These calculated values have been blurred a little, so none is exact

Calculations on C on O's site next to C on O's site in monoclinic HfO2 [P21/c] with approximate DFT-HSE06 (remark: a level of C_O–C_O may be missing) yield a binding energy Eb for C_O′ + C_O^{•} → (C_O-C_O)^{×} (isolated defects minus complex) of 5.14 eV.
With approximate DFT-HSE06, we obtain for As on Si's site next to Sc on Si's site in 4H-SiC [P63mc] a binding energy Eb for As_Si^{•} + Sc_Si′ → (As_Si-Sc_Si)^{×} (isolated defects minus complex) of 0.09 eV.
Calculations on a defect pair of a C dopant on an O site and a Cl dopant on an O site in corundum (Al2O3) with approximate DFT-HSE06 (remark: C_O–Cl_O(-1) has rearranged away from the named sites) yield a binding energy Eb for C_O′′ + Cl_O^{•} → (C_O-Cl_O)′ (isolated defects minus complex) of 1.73 eV.
With approximate DFT-HSE06, we obtain for a defect pair of an Al dopant on a Ga site and a F dopant on an O site in GaInO4Zn [P2/m, monoclinic] (ordered alloy phase) a binding energy Eb for Al_Ga^{×} + F_O^{•} → (Al_Ga-F_O)^{•} (isolated defects minus complex) of -0.53 eV.
Calculations on a defect pair of a substitutional Al dopant and a substitutional In dopant in diamond-cubic Ge with approximate DFT-HSE06 yield a binding energy Eb for EF at midgap (isolated defects minus complex) of -0.68 eV.
Calculations on a defect pair of a Ge dopant on a Zr site and a vacant Zr site in monoclinic O2Zr [P2_1/c, monoclinic] with approximate DFT-HSE06 (remark: Ge_Zr–v_Zr(-4) may not be converged; v_Zr can rearrange into a lower defect) yield a binding energy Eb for EF at midgap (isolated defects minus complex) of 0.61 eV.
Calculations on Ca on Ga's site next to a vacancy of Ga in wurtzite GaN [P63mc] with approximate DFT-HSE06 (remark: Ca_Ga–v_Ga(-4) may not be converged; Ca_Ga–v_Ga can rearrange into a lower defect) yield a binding energy Eb for EF at the CBM (isolated defects minus complex) of -0.71 eV.
Calculations on Ga_i migration in BeO [P6_3mc, hexagonal] (wurtzite, q = +3) with approximate DFT-HSE06 yield a migration energy in the (0 0 1) plane of 1.48 eV.
Calculations on a defect pair of a La dopant on a Hf site and a P dopant on a Si site in HfO4Si [I4_1/amd, tetragonal] with approximate DFT-HSE06 yield a binding energy Eb for La_Hf^{×} + P_Si^{•} → (La_Hf-P_Si)^{•} (isolated defects minus complex) of 0.13 eV.
Calculations on C_i migration in HfO4Zr [Pc, monoclinic] (ordered ferroelectric, q = +4) with approximate DFT-HSE06 yield a [1 0 0] migration barrier of 0.78 eV.
Calculations on a defect pair of an Al dopant on an Y site and a Hf dopant on an Y site in cubic O3Y2 [Ia-3, cubic] with approximate DFT-HSE06 yield a binding energy Eb for Al_Y′ + Hf_Y^{×} → (Al_Y-Hf_Y)′ (isolated defects minus complex) of 0.27 eV.
Calculations on B migration by the interstitial mechanism in Si3N4 [P63/m] (β-phase, charge +1) with approximate DFT-HSE06 yield a [0 0 1] migration barrier of 0.93 eV.
Calculations on a defect pair of a C dopant on a Si site and interstitial Na in α-quartz O2Si with approximate DFT-HSE06 (remark: C_Si–Na_i can rearrange into a lower defect) yield a binding energy Eb for neutral pair from neutral constituents (isolated defects minus complex) of 1.6 eV.
Calculations on a defect pair of a Cl dopant on a Se site and a vacant W site in 2H-Se2W with approximate DFT-HSE06 yield a binding energy Eb for Cl_Se^{×} + Vac_W′′ → (Cl_Se-Vac_W)′′ (isolated defects minus complex) of 2.57 eV.
Calculations on Al on La's site next to a vacancy of La in hexagonal La2O3 [P-3m1] with approximate DFT-HSE06 (remark: the host may rearrange around Al_La–v_La(0); the host may rearrange around Al_La–v_La(-1); Al_La–v_La can rearrange into a lower defect) yield an Ec − ε(0/-) of 4.41 eV.
With approximate DFT-HSE06, we obtain for Ge vacancy in zinc-blende SiGe [F-43m] (an ordered alloy) (remark: v_Ge(-2) can rearrange into a lower defect; v_Ge(-3) can rearrange into a lower defect) an ε(2-/3-) − Ev of 0.81 eV.